Estimates, from a fitted model

# ML-estimated work function [electron volts]; ML-estimated enthalpy of formation ΔH_f [eV/at.]; ML-estimated total thermal conductivity [W/(cm K)]; ML-estimated θ_D [K]
Cu3Bi6Pd3Br2O14 | 5.62 -1.0 0.0187 224
CsTeCl3 | 4.82 -1.3 0.00453 138
FeBi2 | 4.07 0.13 0.054 161
Ti0.93Si0.07 | 4.15 -0.17 0.102 423
AlH5N2HgBr3 [Pm-3m] | 4.98 -0.72 0.0087 164
Ga3Te4 | 4.41 -0.58 0.0170 190